formula & symmetry & case & theory & remark & result \\
\hline
Cu1 Se8 Ti5 & No. 10 & - & ML-r²SCAN & - & bare plasma frequency ω_pl 1.67 eV \\
Ag1 F6 Ir1 Sr1 & No. 149 & - & ML-r²SCAN & - & electron effective mass 0.65 m_0 \\
NaAc3CdO6 & R3m & - & ML-r2SCAN+D4 & - & formation energy per atom -2.87 eV atom⁻¹ \\
Mn3Ni3P4O16 & Cm & - & ML-HSE & - & electronic contribution to the dielectric constant 3.13 \\
F6 Hg1 Pu1 & No. 148 & - & ML-r²SCAN & - & modulus of rigidity (G) 10.7 GPa \\
Cu3 Ir4 Mg2 O16 Zn3 & No. 12 & - & ML-r²SCAN & - & formation energy per atom -1.26 eV atom⁻¹ \\
AlN(0001) with a Zr₂Ag overlayer & - & - & ML-r2SCAN with HSE06 band edges & this method failed a lab check & electron injection barrier 2.80 eV \\
As3 Ge1 In1 Zn1 & No. 4 & Co interstitial & an ML model of the study of a defect (r2SCAN, against HSE06's band edges) & further charges may be stable & ΔE_f of the defect at midgap under optimal growth conditions for its formation 2.16 eV \\
Li6 O4 & No. 1 & absolute temperature 300 K & ML-r²SCAN & - & monoisotopic lattice thermal conductivity 4.8 W/m·K \\
Y2CeBi2Se & P1 & (-112) surface & ML-r²SCAN & - & electron work function 3.29 eV \\
SrCrTeO6 & P-31c & - & ML-r2SCAN+U & without LO-TO splitting & highest optical phonon frequency at Γ 726 cm-1 \\
Pb(111) on Sr-ended SrSnO3(010) (orthorhombic perovskite structure) & - & - & ML-r2SCAN+rVV10 with HSE06 band edges & - & electron injection barrier 0.58 eV \\
Al1 Mo1 O12 P3 & No. 148 & - & ML-r²SCAN & - & electron effective mass 4.4 m_0 \\
Mn2 O7 Pb2 & No. 227 & - & ML-r²SCAN & - & bulk modulus K 173 GPa \\
Nb1 Sr1 Zn1(112) & No. 62 & - & ML-r²SCAN & - & electron work function 3.01 eV \\
I4̄2d AgInS₂(101) on top of Pmc2₁ ScAlN₂(110) [wurtzite (10-10)], fit 2 & - & - & ML-r2SCAN+rVV10 & this method failed a lab check & work of interfacial separation 1.29 J/m^2 \\